# Values estimated by a neural network for real and hypothetical materials (not simulated directly)

We ran ML-r2SCAN on LiMgCd3InO6 (space group C2/c) and found that its Debye temperature is 431 K.

We ran ML-r2SCAN on NaSr₃PuO₆ (space group R3̄c, No. 167) and found that its Debye temperature is 385 K.

We ran ML-r2SCAN on Co₃Ga₂SnSi (space group Imm2, No. 44) and found that its Debye temperature is 438 K.

We ran ML-r2SCAN on Zn₆Si₂Os₃Ru (space group P6/mmm, No. 191) and found that its Debye temperature is 371 K.

When TiLa₅Mo₆ (space group Immm, No. 71) is calculated with ML-r2SCAN, the Debye temperature is 196 K.

We ran ML-r2SCAN on Ni₃Zn (space group Pm3̄m, No. 221) and found that its Debye temperature is 443 K.

We ran ML-r2SCAN on Mg₂Au₂Ga (space group P4/mbm, No. 127) and found that its Debye temperature is 210 K.

We ran ML-r²SCAN+rVV10 on Mn₄Si₄O₁₃ (space group P1, No. 1) and found that its Debye temperature is 505 K.